Machine-learning estimates:

Task: estimate the ML-r²SCAN+rVV10 result for PtRb2O2(011) in P-1, No. 2.
Answer: ionisation energy 1.7 eV

Q: What does ML-r2SCAN give for Mo2KSbO8 in P-1, No. 2?
A: The modulus of rigidity (G) is 18 GPa.